# ML estimates for possibly hypothetical materials

ML-r²SCAN+rVV10 run on orthorhombic K₂AgAu₂ intermetallic [Imm2], (010) face finished: work function = 2.5 eV
ML-r2SCAN run on orthorhombic Cu₂PdGa₆ intermetallic [Cmce], (001) face finished: work function = 4.4 eV
ML-r2SCAN run on orthorhombic Ca₃Zn₃Al intermetallic [Cmcm], (131) face finished: work function = 3.2 eV
ML-r2SCAN run on monoclinic CrTi₂N₃ (chromium titanium nitride) [C2/m], (100) face finished: work function = 3.2 eV
ML-r2SCAN run on Ni2W3Sc4 [P-3m1], (10-10) surface finished: work function = 3.1 eV
ML-r2SCAN run on monoclinic Ni₃Ge₄ (nickel germanide) [C2/m], (010) face finished: work function = 4.7 eV
ML-r2SCAN run on rhombohedral ScGeO₂ [R3̄m], (011̄2) face finished: work function = 3.9 eV
ML-r2SCAN run on monoclinic Ca₅Au₅Zn₂ intermetallic [C2/m], (001) face finished: work function = 3.0 eV
ML-r2SCAN run on tetragonal Sr₃NiO₅ (strontium nickel oxide) [P4/mmm], (110) face finished: work function = 4.0 eV
ML-r²SCAN+rVV10 run on hexagonal Ca₁₂ZrBi₁₀ intermetallic [P6₃mc], (112̄0) face finished: work function = 3.3 eV
ML-RPBE run on tetragonal Pd₃Ge (palladium germanide) [I4/mcm], (001) face finished: work function = 4.5 eV
ML-r2SCAN run on Ti4GaC2 [Pmma], (010) surface finished: work function = 3.6 eV